Rough figures, taken from calculations and perturbed at random

[approximate HSE06] ferroelectric orthorhombic HfO2, Si substituting for Hf as a nearest neighbour of the F-on-O substitution: binding energy with the Fermi level at the host's own trapped hole's level = -0.17 eV